# Estimates from a network trained on simulations

We ran ML-HSE06 on ScGeBO5 [P-6m2] and found that its electronic permittivity is 3.25.
When Ti2VO6 [C2/c] is calculated with ML-r2SCAN+U and HSE06, the electronic permittivity is 5.66.
We ran ML-HSE06 on Ba3Ca4La2TiO18 [P2_1/c] and found that its electronic permittivity is 3.52.
We ran ML-r²SCAN on Ti3TaB3O13 [R3] and found that its electronic permittivity by r2SCAN is 4.86.
When RbLa2C6O6N6Cl [P63/m] is calculated with ML-HSE06, the electronic permittivity is 3.19.
We ran ML-r2SCAN and r2SCAN+rVV10 on Hg2MoS4 [P-42m] and found that its electronic permittivity is 7.52.
We ran ML-r²SCAN on MgScAlO4 [I4/mmm] and found that its electronic permittivity is 3.54.
We ran ML-r²SCAN on BaCaGaF7 [P2/c] and found that its electronic permittivity is 2.28.
We ran ML-r²SCAN on TlHo(GaO3)2 [R-3] and found that its electronic permittivity by r2SCAN is 4.49.
When Sr2Lu2O5 [Ima2] is calculated with ML-HSE06, the electronic permittivity is 3.39.
We ran ML-r²SCAN on PbIn16Te7O16 [Cmm2] and found that its electronic permittivity by r2SCAN is 6.49.
When PrCuO2 [P2_1/c] is calculated with ML-r²SCAN, the electronic permittivity is 5.78.
When CaAs2O6 [P-31m] is calculated with ML-HSE06, on the structure from r2SCAN, the electronic permittivity in HSE06 is 3.22.
When LaIn2AgSnO7 [P3m1] is calculated with ML-HSE06, the electronic permittivity is 4.00.
When MnSc2S4 [Fd-3m] is calculated with ML-r2SCAN and PBEsol+U, the electronic permittivity is 7.18.
We ran ML-r²SCAN on ScHgErS4 [Imma] and found that its electronic permittivity by r2SCAN is 7.15.
When KInS2 [Ibam] is calculated with ML-HSE06, the electronic permittivity is 4.17.
When H25C24N4O6 [P-1] is calculated with ML-r²SCAN, the electronic permittivity by r2SCAN is 2.97.
When Ce3CdAlS7 [P63] is calculated with ML-PBEsol+U, on the structure from r2SCAN+rVV10, the electronic permittivity is 6.42.
We ran ML-r²SCAN on Bi2CuRuO6 [P2_1/c] and found that its electronic permittivity is 10.8.
We ran ML-r²SCAN on Mg2MnH12C24O12 [P-1] and found that its electronic permittivity is 3.05.
When PaCu2O9 [P-1] is calculated with ML-HSE06, the electronic permittivity is 4.87.
When Co2TiO3(TeO3) [R3] is calculated with ML-HSE06, the electronic permittivity is 4.64.
When 2H delafossite CuCrO2 is calculated with ML-r2SCAN+U and HSE06, the electronic permittivity is 5.60.
When PtAs2O6F2 [P-3] is calculated with ML-r2SCAN and r2SCAN+rVV10, the electronic permittivity is 3.60.
When Be4Zn9Cd3S16 [P-43m] is calculated with ML-HSE06, the electronic permittivity is 5.12.
When Li3B4O6N [R3] is calculated with ML-r²SCAN, the electronic permittivity by r2SCAN is 3.03.
We ran ML-r²SCAN on NaIO4 [I4_1/a] and found that its electronic permittivity is 2.93.
We ran ML-HSE06, on the structure from r2SCAN+D4 on MgHfSe3 [Ima2] and found that its electronic permittivity in HSE06 is 7.06.
When LiTaO2 [P63/mmc] is calculated with ML-r²SCAN, the electronic permittivity by r2SCAN is 7.54.
We ran ML-r²SCAN on RbKNaH3 [P2_1/m] and found that its electronic permittivity is 2.58.
When NaTh2Si6N11 [Pc] is calculated with ML-r²SCAN, the electronic permittivity by r2SCAN is 4.98.